| Compound | Space group | Functional | Resistivity at 300 K [μΩ cm] |
|---|---|---|---|
| Hf2Mo | I4/mmm | ML-r2SCAN meta-GGA | 36 |
| PuZn2 | Fd-3m | ML-r2SCAN meta-GGA | 73 |
| NbNi2 | Immm | ML-r2SCAN meta-GGA | 15 |
| titanium(II) telluride | P63/mmc | ML-r2SCAN meta-GGA | 86 |
| Mg8NbPt2W7Au6 | P21/m | ML-r2SCAN meta-GGA | 21 |
| YCo4Al | Cccm | ML-DFT (PBEsol) | 30 |
| Sr5Ga2 | Ibam | ML-r2SCAN meta-GGA | 132 |
| ScAl3Ga2Cu8Si6 | P4/nmm | ML-DFT (PBEsol) | 13 |